Estimates for ideal, clean interfaces

At the ML-r²SCAN+rVV10 level, tetragonal Ga₂AsP(112) [zincblende (110)] covered by hexagonal WC(112̄0) (remark: this method failed a lab check: work of separation) shows a work per unit area to separate the interface into two free surfaces of 2.2 J m-2.